formula; symmetry; case; theory; remark; result
TaTe₄I; P1̄; lithium interstitial (Liᵢ), in the growth that favours it most; ML-r2SCAN+rVV10 with HSE06 band edges; further charges may be stable; energy of defect formation with the Fermi level at the gap centre 0.42 eV
WSc₂O₆; P4₂/mnm; zirconium dopant on a scandium site (ZrSc), in the growth that favours it most; ML-r2SCAN with HSE06 band edges; further charges may be stable; energy of defect formation with the Fermi level at the gap centre -0.75 eV
CuGdS₂; P2₁/c; interstitial copper (Cuᵢ), in the growth that favours it most; ML-r2SCAN with HSE06 band edges; further charges may be stable; energy of defect formation with the Fermi level at the gap centre 0.92 eV
andalusite (Al₂SiO₅); -; magnesium dopant on an aluminum site (MgAl), in the growth that favours it most; ML-r2SCAN with HSE06 band edges; further charges may be stable; energy of defect formation with the Fermi level at the gap centre -0.07 eV
Ni3BeO4; P-43m; Ni on Be's site, in the growth that favours it most; ML-r2SCAN with HSE06 band edges; further charges may be stable; energy of defect formation with the Fermi level at the gap centre 0.18 eV
Mg₂CSiP₄; I4̄; iridium dopant on a silicon site (IrSi), in the growth that favours it most; ML-r2SCAN with HSE06 band edges; further charges may be stable; energy of defect formation with the Fermi level at the gap centre 3.42 eV
alpha-Ge₃N₄; -; antimony dopant on a germanium site (SbGe); an ML model of the study of a defect (r2SCAN, against HSE06's band edges, with one trapped carrier's self-interaction removed); further charges may be stable; E_f(defect) at E_F = (E_V + E_C)/2 for the most favorable chemical potentials 2.24 eV
MgZn3Se4; P-43m; Al on Mg's site, in the growth that favours it most; ML-r2SCAN with HSE06 band edges; further charges may be stable; energy of defect formation with the Fermi level at the gap centre -0.51 eV
SnMgAg₂Te₄; I4̄2m; aluminum dopant on a tin site (AlSn), in the growth that favours it most; ML-r2SCAN with HSE06 band edges; further charges may be stable; energy of defect formation with the Fermi level at the gap centre 0.24 eV
WSc₆O₁₂; R3̄; calcium dopant on a scandium site (CaSc), in the growth that favours it most; ML-r2SCAN with HSE06 band edges; further charges may be stable; energy of defect formation with the Fermi level at the gap centre 0.73 eV
CdErCsTe₃; Cmcm; magnesium dopant on an erbium site (MgEr), in the growth that favours it most; ML-r2SCAN+rVV10 with HSE06 band edges; further charges may be stable; energy of defect formation with the Fermi level at the gap centre -0.10 eV
IrP3; Im-3; interstitial H, in the growth that favours it most; ML-r2SCAN with HSE06 band edges; further charges may be stable; energy of defect formation with the Fermi level at the gap centre 1.56 eV
YBi3Te6; P21/m; Bi on Y's site, in the growth that favours it most; ML-r2SCAN+rVV10 with HSE06 band edges; further charges may be stable; energy of defect formation with the Fermi level at the gap centre 0.04 eV
sinoite (Si₂ON₂); -; gallium dopant on a silicon site (GaSi); an ML model of the study of a defect (r2SCAN+rVV10, against HSE06's band edges, with one trapped carrier's self-interaction removed); further charges may be stable; E_f(defect) at E_F = (E_V + E_C)/2 for the most favorable chemical potentials 1.03 eV
Zn2Si2AsP3; C2; Zn vacancy, in the growth that favours it most; ML-r2SCAN with HSE06 band edges; further charges may be stable; energy of defect formation with the Fermi level at the gap centre 1.71 eV
ZnCdMg₂Se₄; I4̄2m; magnesium vacancy (VMg), in the growth that favours it most; ML-r2SCAN+rVV10 with HSE06 band edges; further charges may be stable; energy of defect formation with the Fermi level at the gap centre 1.73 eV
CdZnS2; P-4m2; Li on Cd's site, in the growth that favours it most; ML-r2SCAN with HSE06 band edges; further charges may be stable; energy of defect formation with the Fermi level at the gap centre 0.09 eV
WSeS; P63mc; Mo on W's site, in the growth that favours it most; ML-r2SCAN+rVV10 with HSE06 band edges; further charges may be stable; energy of defect formation with the Fermi level at the gap centre -0.06 eV
ZrCaGeO₅; P1̄; lithium dopant on a calcium site (LiCa), in the growth that favours it most; ML-r2SCAN with HSE06 band edges; further charges may be stable; energy of defect formation with the Fermi level at the gap centre 0.55 eV
SrGd2Se4; I-42d; Gd vacancy, in the growth that favours it most; ML-r2SCAN with HSE06 band edges; further charges may be stable; energy of defect formation with the Fermi level at the gap centre 0.68 eV
HgMg2TeS2; Cmc21; interstitial H, in the growth that favours it most; ML-r2SCAN+rVV10 with HSE06 band edges; further charges may be stable; energy of defect formation with the Fermi level at the gap centre 1.25 eV
HgCu₂GeS₄; I4̄2m; silver interstitial (Agᵢ), in the growth that favours it most; ML-r2SCAN with HSE06 band edges; further charges may be stable; energy of defect formation with the Fermi level at the gap centre 1.45 eV
CaCuP; P63/mmc; C on P's site, in the growth that favours it most; ML-r2SCAN with HSE06 band edges; further charges may be stable; energy of defect formation with the Fermi level at the gap centre 1.77 eV
RbSH·H₂O; Cmc2₁; rubidium vacancy (VRb), in the growth that favours it most; ML-r2SCAN with HSE06 band edges; further charges may be stable; energy of defect formation with the Fermi level at the gap centre 0.65 eV
NaTeClO₇; C2; niobium dopant on a tellurium site (NbTe), in the growth that favours it most; ML-r2SCAN with HSE06 band edges; further charges may be stable; energy of defect formation with the Fermi level at the gap centre 1.81 eV
AlSr₃P₃; Cmce; praseodymium dopant on a strontium site (PrSr), in the growth that favours it most; ML-r2SCAN+rVV10 with HSE06 band edges; further charges may be stable; energy of defect formation with the Fermi level at the gap centre 0.22 eV
BeP2; C2/c; Sn on P's site; an ML model of the study of a defect (r2SCAN, against HSE06's band edges); further charges may be stable; E_f(defect) at E_F = (E_V + E_C)/2 for the most favorable chemical potentials 1.96 eV
CaBTaO5; C2/c; B on Ca's site, in the growth that favours it most; ML-r2SCAN with HSE06 band edges; further charges may be stable; energy of defect formation with the Fermi level at the gap centre 1.06 eV
BiIn₇As₈; F4̄3m; magnesium dopant on an indium site (MgIn), in the growth that favours it most; ML-r2SCAN+rVV10 with HSE06 band edges; further charges may be stable; energy of defect formation with the Fermi level at the gap centre 0.57 eV
FeY₃O₆; Cmc2₁; nitrogen dopant on an oxygen site (NO), in the growth that favours it most; ML-r2SCAN with HSE06 band edges; further charges may be stable; energy of defect formation with the Fermi level at the gap centre 2.46 eV
InLi₃Se₂Cl₂; P4̄m2; sulfur dopant on a chlorine site (SCl); an ML model of the study of a defect (r2SCAN+rVV10, against HSE06's band edges); further charges may be stable; E_f(defect) at E_F = (E_V + E_C)/2 for the most favorable chemical potentials 0.97 eV
TiGa₂Li₂GeO₈; P222₁; hydrogen interstitial (Hᵢ); an ML model of the study of a defect (r2SCAN, against HSE06's band edges, with one trapped carrier's self-interaction removed); further charges may be stable; E_f(defect) at E_F = (E_V + E_C)/2 for the most favorable chemical potentials 0.23 eV